Estimates for ideal, clean interfaces

At the ML-estimated r²SCAN+rVV10 level, body-centered tetragonal In(110)/trigonal CaCd2P2(10-11) (remark: this method failed a lab check: work of separation) shows a work of separation of 0.76 J m-2.
At the ML-estimated r²SCAN+rVV10 level, tetragonal ZrSiS(001)/tetragonal Zn3P2(001) (remark: this method failed a lab check: work of separation) shows a work of separation of 0.66 J m-2.
At the ML-estimated r²SCAN+rVV10 level, orthorhombic AlO2H(100)/tetragonal Sr2ZnN2(001) shows a work of separation of 0.89 J m-2.
At the ML-estimated r²SCAN+rVV10 level, hexagonal La(0001)/MAX-phase Zr2InN(10-10) shows a work of separation of 1.74 J m-2.
According to ML-estimated r²SCAN+rVV10, Pm-3n Nb3Te(111) on Pm-3m TmIn3(111) has a work of separation of 2.56 J m-2.
At the ML-estimated r²SCAN+rVV10 level, orthorhombic PtSi(100)/chalcopyrite CuAlTe2(001) (remark: this method failed a lab check: work of separation) shows a work of separation of 1.5 J m-2.
At the ML-estimated r²SCAN+rVV10 level, orthorhombic Cr3C2(001)/CsCl-type NdCd(110) shows a work of separation of 3.21 J m-2.
At the ML-estimated r²SCAN+rVV10 level, Os(0001) bonded to SrMoO4(001) (remark: this method failed a lab check: a work of adhesion's change between two substrates) shows a work of separation of 0.95 J m-2.